{"formula": "CuBe2F6", "sg": "P4_2/mnm, no. 136", "xc": "ML-r2SCAN and HSE06", "static dielectric constant": 4.78}